README: all listed values are machine-learned estimates of what the stated method would give and should not be cited as calculations or measurements. Some random noise has been added.

This section concerns rock salt-type TiN(001) covered first with 7.1e14 Cl atoms per square centimetre and then with Ag(111) (remark: not checked against measurements), whose work of separation after relaxation in surrogate r2SCAN is about 0.5 J/m2.
Method: surrogate r2SCAN+rVV10; property: work of separation (relaxed, with the impurity staying on whichever surface gives the lower energy); structure: the Au(111)/Nb-ended NbB2(0001) (aluminium diboride structure) interface with 7.0 atoms of F per square nanometre (remark: this method has passed no lab check, and failed one on pairs that react); value: about 1.5 J/m².
Within the surrogate r2SCAN+rVV10 approximation, the work of separation after relaxation for the Cu(001)-on-Al-ended 211 MAX-type V2AlC(0001) interface carrying a sheet density of 6.0e14 Mg atoms per cm² (remark: this method has passed no lab check, and failed one on pairs that react) takes the value about 2.0 J/m2.
For Sc(0001) on B-ended ZrB2(0001) (aluminium diboride structure) with Cl at a dose of 1.3e15 cm^-2 where the two meet (remark: not checked against measurements), the surrogate r2SCAN work of separation after relaxation is 0.0 J/m².
The table lists the surrogate r2SCAN relaxed adhesion energy (work per area to split the interface, minimized over which surface keeps the impurity) for a film of Au(111) on Pt-ended PtCoO2(0001) (delafossite structure) with 6.3e14 atoms/cm² of H at the interface (remark: not checked against measurements) as 1.3 J/m2.
Surrogate r2SCAN+rVV10 | an overlayer of CuAu(101) on rhombohedral oxyfluoride-type YOF(0001) with Mn at 0.56 monolayer coverage at the buried interface (remark: this method failed a lab check: a work of adhesion's change between two substrates) | separation energy per unit area (after relaxation, impurity kept on the side that minimizes the energy) | 0.6 J/m2
For reference, the surrogate r2SCAN work of separation after relaxation for RuAl(110) on spinel-type MgAl2O4(001) with F at a dose of 8.4e14 cm^-2 trapped beneath the film (remark: not checked against measurements) is 0.30 J/m2.
The short answer is that the surrogate r2SCAN+rVV10 interfacial work of separation (both surfaces relaxed, impurity retained by the one that binds it more strongly) for Cr(110) deposited over S at 13.8 atoms per nm² on VSi-ended V3Si(001) (A15 structure) (remark: this method has passed no lab check, and failed one on pairs that react) is about 2.00 J/m².
Within the surrogate r2SCAN+rVV10 approximation, the relaxed interfacial work of separation for the Au(111)-on-Mo-ended Mo3Si(001) (A15 structure) interface carrying 3.5e14 atoms/cm² of C (remark: this method has passed no lab check, and failed one on pairs that react) takes the value 2.2 J/m².
What does surrogate r2SCAN give for the separation energy per unit area (after relaxation, impurity kept on the side that minimizes the energy) of the interface between Cr(110) and Ta2O5(111) (B-type pentoxide structure) containing 8.0e14 C atoms per square centimetre (remark: not checked against measurements)? about 0.1 J/m2.
With surrogate r2SCAN+rVV10, the interfacial work of separation (both surfaces relaxed, impurity retained by the one that binds it more strongly) for the Nb(110)/polar orthorhombic hafnia-type ZrO2(100) interface after the addition of 0.90 ML of Si (remark: this method failed a lab check: a work of adhesion's change between two substrates) is about 1.6 J/m².
Turning to Mo(110) in contact with bixbyite-type Sc2O3(110) across an interface containing 0.33 ML of F (remark: not checked against measurements), the surrogate r2SCAN interfacial work of separation (both surfaces relaxed, impurity retained by the one that binds it more strongly) amounts to 1.23 J/m².
Q: What is the surrogate r2SCAN work of separation (relaxed separated slabs minus the joined interface, per unit area, with the impurity on its preferred side) for Ru(0001) bonded to YVO4(110) (zircon structure) with H at 6.3 atoms per nm² in between (remark: not checked against measurements)? A: about 0.49 J/m².
Turning to the Au(001)/MgGa2O4(001) (spinel structure) stack with Zr at an areal density of 10.1 nm^-2 between the layers (remark: not checked against measurements), the surrogate r2SCAN work of separation (relaxed separated slabs minus the joined interface, per unit area, with the impurity on its preferred side) amounts to about 1.8 J/m².
System: the Cu(111)/Ti-ended Ti2SC(0001) (211 MAX structure) interface with 9.7e14 atoms/cm² of F (remark: not checked against measurements); functional: surrogate r2SCAN; work of separation (relaxed, with the impurity staying on whichever surface gives the lower energy): 0.10 J/m².
Density functional theory with surrogate r2SCAN puts the relaxed work of adhesion for Sn(100) on rock salt-type VC(110) with a sheet density of 9.6e14 Si atoms per cm² between them (remark: not checked against measurements) at about 1.0 J/m2.
With the surrogate r2SCAN+rVV10 functional, the relaxed separation work (lower of the values for leaving the impurity on the film or on the substrate) for the Cr(110)/LiTaO3(10-10) (lithium niobate structure) junction incorporating C at an areal density of 3.6 nm^-2 (remark: this method failed a lab check: a work of adhesion's change between two substrates) works out to 1.34 J/m2.
